Surrogate-model predictions

With surrogate r2SCAN, we obtain for As migration by the vacancy mechanism in SiC (space group P63mc) (4H, on Si's site, paired with a vacancy of Si, charge +3) a rate-limiting migration barrier of 6.05 eV.
Calculations on I on interstitial sites, q = +3 in GaN (space group P63mc) (wurtzite) with ML-predicted r2SCAN yield a migration energy of 1.4 eV.
Calculations on interstitial vanadium diffusion in diamond-cubic Si (q=+1) with surrogate r²SCAN yield a migration barrier of 1.19 eV.
With surrogate HSE06, we obtain for C_i with charge +2 in MgO (space group Fm-3m) (rock-salt) an activation energy for migration of 2.33 eV.
Calculations on interstitial Au, q = +1 in cubic BN with estimated HSE06 yield a diffusion barrier of 1.67 eV.
With ML-r2SCAN, we obtain for interstitial Au atoms carrying total charge +1 in cuprite Cu2O a hopping barrier for long-range diffusion of 0.68 eV.
With surrogate HSE06, we obtain for Pt interstitial carrying total charge +2 in ZnSe (zinc-blende) a migration enthalpy of 0.8 eV.
With surrogate r2SCAN, we obtain for diffusing Ar interstitials in the 0 charge state in CdTe (space group F-43m) (zinc-blende) a migration barrier of 0.76 eV.
With ML-r2SCAN, we obtain for Ru atom at an interstitial site with charge +2 in ZnS (space group F-43m) (zinc-blende) a migration barrier of 1.26 eV.
With estimated r2SCAN, we obtain for migration of interstitial tin in WS2 (space group P63/mmc) (bulk 2H, charge 0) a migration energy of 1.13 eV.
With estimated r2SCAN, we obtain for vacancy-assisted C on O sites (with V_O) in charge state -2 in HfO2 (space group P21/c) (monoclinic) a migration barrier of 3.32 eV.
With surrogate r2SCAN, we obtain for migration of interstitial S in GeO2 (space group P42/mnm) (rutile, charge 0) a migration enthalpy of 0.88 eV.
With surrogate r2SCAN, we obtain for Zn_int^0 in C (diamond-cubic) a long-range migration barrier of 2.64 eV.
With surrogate HSE06, we obtain for As migration by the interstitial mechanism in YF3 (space group Pnma) (orthorhombic, charge +3) an energy barrier for diffusion (excluding formation) of 1.8 eV.
With ML-predicted r2SCAN, we obtain for interstitially diffusing S carrying total charge -2 in litharge-type SnO a migration barrier of 0.45 eV.
With ML-predicted r2SCAN, we obtain for In_i with charge +3 in ZrSiO4 (zircon-type) a migration barrier of 0.37 eV.
Calculations on B_Ir + V_Ir complex in fcc Ir with ML-predicted r2SCAN yield a migration barrier of 1.65 eV.
With estimated r2SCAN, we obtain for the As interstitial in the +3 charge state in GaP (space group F-43m) (zinc-blende) a migration barrier of 1.47 eV.
Calculations on migration of interstitial Sb in BeO (space group P63mc) (wurtzite, charge +1) with estimated r2SCAN yield a migration barrier of 1.39 eV.
With ML-estimated HSE06, we obtain for P migration by the interstitial mechanism in Ga2O3 (space group C2/m) (β-phase, charge -1) a rate-limiting migration barrier of 0.89 eV.
Calculations on Ta in interstitial configuration in charge state +4 in AlAs (space group F-43m) (zinc-blende) with surrogate HSE06 yield a migration energy of 2 eV.
Calculations on N migration by the interstitial mechanism in LaAlO3 (space group R-3c) (rhombohedral, charge -1) with ML-HSE06 yield a migration barrier of 1.52 eV.
Calculations on interstitial N in charge state -1 in HfSiO4 (zircon-type) with surrogate r2SCAN yield a hopping barrier for long-range diffusion of 1.21 eV.
Calculations on Zr in interstitial configuration [+2] in LiTaO3 (space group R3c) (rhombohedral) with estimated r2SCAN yield a migration energy of 2.04 eV.
With ML-estimated HSE06, we obtain for the interstitial Cl atom, q = +3 in hexagonal La2O3 a migration barrier of 1.76 eV.
Calculations on palladium migration by the interstitial mechanism in WSe2 (space group P63/mmc) (bulk 2H, charge 0) with surrogate r2SCAN yield an energy barrier for diffusion (excluding formation) of 1.04 eV.
Calculations on the +6 state of Mo_i in rutile SnO2 with ML-estimated r2SCAN yield a kinetic barrier to long-range diffusion of 1.29 eV.